Machine-learning estimates (not simulated directly)

At the ML-r²SCAN level, GdInO3 [P63/mmc] shows a low-frequency dielectric constant of 15.

At the ML-DD-RSH-CAM level, the point defect N(Te) in Cd2HgSeTe2 [No. 36] (remark: further charges may be stable) shows a (0/−) charge transition level above the VBM of 0.1 eV.

At the ML-r²SCAN level, a CsS3Ta(20-21) slab [No. 186] shows a valence band maximum below the vacuum level of 5.2 eV.

At the ML-r²SCAN level, amorphous S63P29Zr8 oxide (remark: a learned potential made the glass) shows a static relative permittivity of 6.5.